{"formula": "Zn3Be6SeS8", "sg": "No. 44", "case": "sulfur vacancy (V_S)", "xc": "ML-DD-RSH-CAM", "remark": "further charges may be stable", "(+1/0) charge transition level above the VBM [eV]": 2.04}
{"formula": "Ag4PbSe5S8", "sg": "No. 39", "case": "antisite silver on the selenium sublattice (Ag_Se), defect formation energy minimized over growth conditions", "xc": "ML-r2SCAN+rVV10 with HSE06 band edges", "remark": "further charges may be stable", "energy of defect formation with the Fermi level at the gap centre [eV]": 0.61}
{"formula": "ordered SrSn0.5Ge0.5CO5", "sg": "No. 2", "case": "(110)-oriented surface", "xc": "ML-r²SCAN", "surface energy per unit area [J/m²]": 0.63}
{"formula": "ThMo2Ge2C", "sg": "P4/mmm", "xc": "ML-r²SCAN", "remark": "without LO-TO splitting", "top zone-centre optical mode [cm^-1]": 595}
{"formula": "orthorhombic Sn2S3(001) with a rhombohedral ZnTiO3(0001) overlayer", "xc": "ML-r2SCAN+rVV10", "remark": "this method failed a lab check", "work of separation per unit area [J/m²]": 0.47}
{"formula": "Bi6Sn2Te", "sg": "No. 14", "xc": "ML-r²SCAN", "electrical resistivity at 300 K [uOhm cm]": 90}
{"formula": "Mg5Tl2In12Si5Sb4P20", "sg": "No. 121", "xc": "ML-HSE06", "predicted VBM–CBM gap [eV]": 1.07}
{"formula": "Ni(001) on AlF3(11−20) (rhombohedral trifluoride structure)", "xc": "ML-r2SCAN+rVV10 with HSE06 band edges", "Schottky barrier height for electrons [eV]": 2.18}